Crystal	Space group	Method	Work function Φ [eV]
HfGeAs (001) surface	P4/nmm	ML-DFT-r2SCAN	5.21